monolayer ZrS2 on Pt3Sn(111) by ML-r²SCAN+rVV10 with HSE06 band edges (remark: this method failed a lab check) -> n-type SBH 0.5 eV
monolayer GaSe on Hf(0001) by ML-r²SCAN+rVV10 with HSE06 band edges (remark: this method failed a lab check) -> n-type SBH 1.6 eV
Sn(100)/GaSe monolayer contact by ML-r²SCAN+rVV10 with HSE06 band edges (remark: this method failed a lab check) -> n-type SBH 0.9 eV
graphite/MoSi$_2$N$_4$ monolayer contact by ML-r²SCAN+rVV10 with HSE06 band edges (remark: this method failed a lab check) -> n-type SBH 1.0 eV